Surrogate-model predictions

surrogate DFT-HSE06 predicts that the Ca_Hf–Lu_Hf complex in polar orthorhombic HfO₂ (Pca2₁, #29) has an Eb (positive = bound) for (Ca_Hf–Lu_Hf)⁺ formed from Ca_Hf⁰ + Lu_Hf⁺ of 0.82 eV.